Estimates, from a fitted model

ML-estimated band gap [eV]:
Hf7SnO16: 5.53
Bi0.9Hg0.1SeI: 1.27
Sr2GeS2Se2: 2.65
Zn0.86Mn0.14Ga2Se4: 2.41
LiScSe2O6: 5.52
Zr1.86Cu0.8Rb0.2S4: 1.14
KCd0.8Zn0.2As: 0.66
Ag3Zn2In3O8: 2.39
NaSb(AsSe3)2: 1.42
Tl2.92Al0.08CO3F: 3.33
Cd3Ni3GeTe7: 0.59
Cs2KBi0.8Sb0.2Br6: 2.51
Cs3Sn2P5S18: 2.80
Ir3ClO4: 1.70
Sb4Te3WSe5: 0.57
Cu4Mg(GeSe3)2: 1.18
La1.99Si0.01O3: 5.54
AgSe: 0.82
P0.45Ga0.7Zn0.3S0.55: 2.30
CuSbPbS0.88Se2.12: 0.96
O5Si1.5SrTi0.5: 4.22
EuAg2SiSe4: 1.96
NaTi18C14O40 [P-6m2, No. 187]: 2.05
HgLi2GeSe4 [I-42m, No. 121]: 1.65